Machine-learning estimates, not calculations

Q: What does estimated r²SCAN+rVV10 give for R-3c TeO3(10-11) on P63/mmc Na3P(10-10)?
A: The interfacial work of separation is 2.4 J m⁻².

Task: estimate the estimated r²SCAN+rVV10 result for tetragonal tantalum phosphide (001) covered by hexagonal close-packed lutetium(10-11).
Answer: interfacial work of separation 4.5 J m⁻²

Q: What does estimated r²SCAN+rVV10 give for Fm-3m MgO(100) on Fm-3m AgCl(100)?
A: The interfacial work of separation is 0.5 J m⁻².

Q: What does estimated r²SCAN+rVV10 give for R-3m Ti8C5(01-12) on P4/mmm BaNb7O9(001)?
A: The interfacial work of separation is 3.1 J m⁻².

Task: estimate the estimated r²SCAN+rVV10 result for cubic Laves phase YRh2(100) covered by rhombohedral Bi3Se4(0001).
Answer: interfacial work of separation 2.7 J m⁻²

Q: What does estimated r²SCAN+rVV10 give for R-3m B6O(01-12) on Pna21 ZnGeN2(010)?
A: The interfacial work of separation is 3.6 J m⁻².

Q: What does estimated r²SCAN+rVV10 give for hexagonal molybdenum disulfide (0001) covered by β-Co(111) (remark: this method failed a lab check: work of separation)?
A: The interfacial work of separation is 1.3 J m⁻².

Task: estimate the estimated r²SCAN+rVV10 result for monoclinic lutetium niobate (22-1) covered by trigonal tin disulfide (0001).
Answer: interfacial work of separation 0.3 J m⁻²

Q: What does estimated r²SCAN+rVV10 give for hexagonal CaIn2P2(10-10) covered by tetragonal MnPd(110) (remark: this method failed a lab check: work of separation)?
A: The interfacial work of separation is 1.6 J m⁻².

Task: estimate the estimated r²SCAN+rVV10 result for cubic lanthanum(100) covered by MgCu2-type ZrW2(100).
Answer: interfacial work of separation 3.3 J m⁻²

Task: estimate the estimated r²SCAN+rVV10 result for tetragonal bismuth oxyfluoride (001) covered by orthorhombic nickel germanide (011) (remark: this method failed a lab check: work of separation).
Answer: interfacial work of separation 0.4 J m⁻²

Task: estimate the estimated r²SCAN+rVV10 result for rhombohedral Bi4Se3(0001) covered by NaCl-type indium monotelluride (100).
Answer: interfacial work of separation 0.4 J m⁻²

Task: estimate the estimated r²SCAN+rVV10 result for Pnnm PtGe2(010) on P-3m1 ZrTe2(0001).
Answer: interfacial work of separation 0.5 J m⁻²

Q: What does estimated r²SCAN+rVV10 give for cubic CsHgF3(100) covered by tetragonal molybdenum disilicide (110) (remark: this method failed a lab check: work of separation)?
A: The interfacial work of separation is 2.1 J m⁻².

Q: What does estimated r²SCAN+rVV10 give for rhombohedral Ga3PO7(11-20) covered by tetragonal tungsten disilicide (001) (remark: this method failed a lab check: work of separation)?
A: The interfacial work of separation is 2.5 J m⁻².

Task: estimate the estimated r²SCAN+rVV10 result for P42/mnm MoO2(001) on Pm-3m CoAl(111).
Answer: interfacial work of separation 2.9 J m⁻²